Estimated by a model fitted to DFT

Hf(0001) on C(110) (diamond structure) / surrogate r2SCAN+rVV10 (remark: this method failed its lab check) / work of separation 5.8 J/m²
ruthenium aluminide (110)–rutile-structured germanium dioxide (101) interface / surrogate r2SCAN+rVV10 (remark: this method failed a lab check: a work of adhesion's change between two substrates) / work of separation 2.9 J/m²
HfSiS(001) on manganese antimonide (10-10) / surrogate r2SCAN+rVV10 / work of separation 0.3 J/m²
TaNi₂(001) on SrMg(110) / surrogate r2SCAN+rVV10 / work of separation 2.8 J/m²
palladium diantimonide (111) on ScRh₃(111) / surrogate r2SCAN+rVV10 / work of separation 2.9 J/m²
Pm-3m NbRh3(100) on P6/mmm HfB2(0001) / surrogate r2SCAN+rVV10 / work of separation 6.3 J/m²
copper monotelluride (001) on LuMg(110) / surrogate r2SCAN+rVV10 / work of separation 1.8 J/m²
P-3m1 SrZn2P2(10-11) on P-3m1 CaZn2P2(10-11) / surrogate r2SCAN+rVV10 / work of separation 1.3 J/m²
Im-3m Nb(110) on Fm-3m K2SnCl6(110) / surrogate r2SCAN+rVV10 (remark: this method failed a lab check: work of separation) / work of separation 1.8 J/m²
P63/mmc Hf(0001) on Fd-3m YPt2(100) / surrogate r2SCAN+rVV10 / work of separation 4.1 J/m²
TaRu(111) on yttrium dihydride (110) / surrogate r2SCAN+rVV10 / work of separation 2.7 J/m²
rubidium auride (110) on tetragonal barium titanate (100) / surrogate r2SCAN+rVV10 / work of separation 0.9 J/m²
sodium(110) on lithium chloride (100) / surrogate r2SCAN+rVV10 (remark: this method failed a lab check: work of separation) / work of separation 0.2 J/m²
indium(001) on Cu₃VS₄(110) / surrogate r2SCAN+rVV10 (remark: this method failed a lab check: work of separation) / work of separation 0.9 J/m²
I-42m Cu2ZnGeSe4(001) on P-421m BaTe3(001) / surrogate r2SCAN+rVV10 / work of separation 0.4 J/m²
tetragonal yttrium disilicide (001) on Pd₁₃Te₃(100) / surrogate r2SCAN+rVV10 / work of separation 3.8 J/m²